These calculated values have been blurred a little, so none is exact.

Applied to a carbon–gallium defect pair (C$_{\mathrm{O}}$–Ga$_{\mathrm{i}}$) in β-gallium oxide (remark: C_O–Ga_i(+6) may not be converged), approximate HSE06 gives the binding energy E$_{b}$ (> 0 is attractive) for C$_{\mathrm{O}}^{3+}$ + Ga$_{\mathrm{i}}^{3+}$ ⇌ (C$_{\mathrm{O}}$-Ga$_{\mathrm{i}}$)$^{6+}$ as about -1.72 eV.
With exchange and correlation described by approximate r2SCAN, the binding energy E$_{b}$ (> 0 is attractive) for O$_{\mathrm{N}}^{+}$ + Vac$_{\mathrm{N}}^{3+}$ ⇌ (O$_{\mathrm{N}}$-Vac$_{\mathrm{N}}$)$^{4+}$ for an oxygen–vacancy defect pair (O$_{\mathrm{N}}$–Vac$_{\mathrm{N}}$) in wurtzite aluminum nitride (P6$_{3}$mc) (remark: O_N–v_N(+4) may not be converged) is -1.3 eV.
For a magnesium–phosphorus defect pair (Mg$_{\mathrm{C}}$–P$_{\mathrm{C}}$) in diamond (carbon), approximate HSE06 gives the binding energy E$_{b}$ (> 0 is attractive) for E$_{F}$ = E$_{v}$ + E$_{g}$/2 as 1.91 eV.
Q: What is the approximate HSE06 binding energy E$_{b}$ (> 0 is attractive) for Sr$_{\mathrm{Hf}}^{2-}$ + W$_{\mathrm{Hf}}^{+}$ ⇌ (Sr$_{\mathrm{Hf}}$-W$_{\mathrm{Hf}}$)$^{-}$ for a strontium–tungsten defect pair (Sr$_{\mathrm{Hf}}$–W$_{\mathrm{Hf}}$) in monoclinic HfZrO$_{4}$ (HZO) (Pc, ordered alloy)? A: 0.4 eV.
The approximate r2SCAN data give the binding energy E$_{b}$ (> 0 is attractive) for B$_{\mathrm{Ga}}^{0}$ + Vac$_{\mathrm{Ga}}^{0}$ ⇌ (B$_{\mathrm{Ga}}$-Vac$_{\mathrm{Ga}}$)$^{0}$ for a boron–vacancy defect pair (B$_{\mathrm{Ga}}$–Vac$_{\mathrm{Ga}}$) in hexagonal gallium nitride (remark: B_Ga–v_Ga can rearrange into a lower defect) as 0.84 eV.
We report the approximate PBE0 binding energy E$_{b}$ (> 0 is attractive) for Be$_{\mathrm{B}}^{-}$ + C$_{\mathrm{N}}^{+}$ ⇌ (Be$_{\mathrm{B}}$-C$_{\mathrm{N}}$)$^{0}$ for Be on B's site next to C on N's site in BN (F-43m) as 1.42 eV.
Here the binding energy E$_{b}$ (> 0 is attractive) for Ba$_{\mathrm{Hf}}^{2-}$ + Ba$_{\mathrm{Hf}}^{2-}$ ⇌ (Ba$_{\mathrm{Hf}}$-Ba$_{\mathrm{Hf}}$)$^{4-}$ for a barium–barium defect pair (Ba$_{\mathrm{Hf}}$–Ba$_{\mathrm{Hf}}$) in monoclinic hafnium oxide (P2$_{1}$/c) is given by approximate HSE06 as about 0.0 eV.
System: a magnesium–scandium defect pair (Mg$_{\mathrm{Zr}}$–Sc$_{\mathrm{Zr}}$) in monoclinic zirconia (P2$_{1}$/c); functional: approximate HSE06; binding energy E$_{b}$ (> 0 is attractive) for E$_{F}$ = E$_{v}$ + E$_{g}$/2: about 0.4 eV.
Approximate HSE06 | Si on Al's site next to Te on As's site in zinc-blende AlAs (F-43m) | binding energy E$_{b}$ (> 0 is attractive) for Si$_{\mathrm{Al}}^{+}$ + Te$_{\mathrm{As}}^{+}$ ⇌ (Si$_{\mathrm{Al}}$-Te$_{\mathrm{As}}$)$^{2+}$ | -0.8 eV
